Neural-network predictions for real and hypothetical materials (not calculations):

crystal; symmetry; theory; vibrational free energy at 200 K [meV/atom]
NiCrF6; #148; ML-r²SCAN+U; 47.8
CsLaSe2; R-3m; ML-r²SCAN+rVV10; -20.5